AlGa2Ni2 in C2/m by ML-r2SCAN -> imaginary part of the interband dielectric function at 3 eV 14.3